Surrogate-model predictions

Crystal, Symmetry, System, Theory, Remark, Transition level above valence band (+1/0) [eV]
HfO2, Pca21, Zr_Hf substitutional defect and the B-on-Hf substitution side by side, estimated HSE06, shallow levels aren't counted, 0.79